Estimates for ideal, clean interfaces

compound, method, remark, result
cubic TiRe(111) on top of orthorhombic zinc germanium nitride (010), estimated r²SCAN+rVV10, this method failed a lab check: work of separation, separation work 3.7 J/m²
hexagonal cadmium(101̄1) on top of tetragonal iron trigallide (101), estimated r²SCAN+rVV10, this method failed a lab check: work of separation, separation work 1.9 J/m²
hexagonal tungsten disulfide (0001) on top of cubic cadmium sulfide (100), estimated r²SCAN+rVV10, -, separation work 0.3 J/m²
P63/mmc PtSb(10-10) on Pm-3m ZrRu(111), estimated r²SCAN+rVV10, -, separation work 3.3 J/m²
cubic molybdenum(111) on top of trigonal Rb₂PtC₂(101̄0), estimated r²SCAN+rVV10, this method failed a lab check: work of separation, separation work 0.6 J/m²
cubic Pd₃Sn(110) on top of orthorhombic potassium cuprate(III) (110), estimated r²SCAN+rVV10, this method failed a lab check: work of separation, separation work 1.2 J/m²
P6/mmm YCu5(0001) on Pmmn Cu3Ge(100), estimated r²SCAN+rVV10, -, separation work 3 J/m²
hexagonal rhenium(0001) on top of orthorhombic FeAl₃Si₂(110), estimated r²SCAN+rVV10, -, separation work 4.2 J/m²
rhenium(0001)–C49-structured titanium disilicide (111) interface, estimated r²SCAN+rVV10, "this method has passed no lab check, and failed one on pairs that react", ideal work of separation (W_sep) 4 J/m²
vanadium(110)–tin dioxide (101) interface, estimated r²SCAN+rVV10, this method failed a lab check: a work of adhesion's change between two substrates, ideal work of separation (W_sep) 5.3 J/m²
P63/mmc Tl(10-10) on C2/c Ta6S(001), estimated r²SCAN+rVV10, -, separation work 2.3 J/m²
cubic LaRu₂(111) on top of tetragonal thulium oxyiodide (001), estimated r²SCAN+rVV10, this method failed a lab check: work of separation, separation work 0.9 J/m²
Fm-3m Co2MnGa(110) on Fm-3m Ir(110), estimated r²SCAN+rVV10, -, separation work 5.3 J/m²
cubic bismuth iridate (111) on top of monoclinic niobium diantimonide (101̄), estimated r²SCAN+rVV10, -, separation work 1.2 J/m²
hexagonal molybdenum phosphide (101̄1) on top of orthorhombic titanium digermanide (001), estimated r²SCAN+rVV10, -, separation work 3.5 J/m²
tetragonal rubidium azide (001) on top of tetragonal thorium oxysulfide (001), estimated r²SCAN+rVV10, -, separation work 0.6 J/m²